Machine-learning estimates, not calculations

Formula  Space group  System  Theory  Remark  Result
4H-silicon carbide  -  substitutional vanadium on the C site next to a vacancy on the Si sublattice  ML-HSE06  -  binding energy of the complex ((vanadium_{C}–V_{Si})^{3-} from vanadium_{C}^{-} + V_{Si}^{2-}, energy released on pairing) 4.58 eV
ordered Hf0.5Zr0.5O2  Pc, monoclinic  Ag–Li complex (Ag_{Hf}–Li_{i}), alloy with ordered site occupancy  ML-HSE06  shallow levels aren't counted  trap level Et − Ev (2-/-) 1.52 eV
alpha-Al2O3  R-3c  Ni on Al's site next to Zn on Al's site  surrogate HSE06  shallow levels aren't counted  trap level Et − Ev (0/+) 0.77 eV
diamond (carbon)  -  N–Cu complex (N_{C}–Cu_{i})  surrogate HSE06  -  binding energy of the complex ((N_{C}–Cu_{i})^{0} from N_{C}^{0} + Cu_{i}^{0}, energy released on pairing) 3.09 eV
ZnTe  F-43m  Fe on Zn's site next to Nb on Zn's site  surrogate HSE06  shallow levels aren't counted  trap level Et − Ev (0/+) 1.27 eV
β-gallium oxide  -  Zr–Cl complex (Zr_{Ga}–Cl_{i})  estimated HSE06  shallow levels aren't counted  trap level Et − Ev (0/+) 2.97 eV
GaN  P63mc  Co migration by the interstitial mechanism, wurtzite, charge 0  ML-r²SCAN  -  migration barrier 0.7 eV
zircon-type hafnium silicate  -  Mn_{i} diffusion, q = +4  ML-estimated HSE06  -  migration barrier 0.92 eV